# Machine-learning estimates for materials that may not exist (not calculations)

With ML-r2SCAN+rVV10, we obtain for MgZrAs (#129) a shear modulus of elasticity of 57 GPa.
Calculations on CuAu4Ga (#65) with ML-r²SCAN yield a shear modulus of elasticity of 20.6 GPa.
With ML-r²SCAN, we obtain for Sc6SiCu5 (Cmmm) a shear modulus of elasticity of 45.3 GPa.
With ML-r2SCAN+rVV10, we obtain for Na2SnTe3 (#64) a shear modulus of elasticity of 9.2 GPa.
With ML-r²SCAN, we obtain for AlFeAg2 (#123) a shear modulus of elasticity of 42.3 GPa.
Calculations on PdZr7O16 (#1) with ML-r²SCAN yield a shear modulus of elasticity of 86 GPa.
With ML-r²SCAN, we obtain for FrNa2Al6Sb3Te6 (#115) a shear modulus of elasticity of 17.7 GPa.
With ML-r²SCAN, we obtain for In12C5O (#12) a shear modulus of elasticity of 24.1 GPa.
Calculations on MgInGa3 (#14) with ML-r²SCAN yield a shear modulus of elasticity of 18.2 GPa.
With ML-r2SCAN+U, we obtain for Mg15V2O18 (C2/m) a shear modulus of elasticity of 125 GPa.
With ML-r²SCAN, we obtain for La3Ni3As5 (#12) a shear modulus of elasticity of 47.3 GPa.
Calculations on TiNb6Mo2 (#12) with ML-r²SCAN yield a shear modulus of elasticity of 40.9 GPa.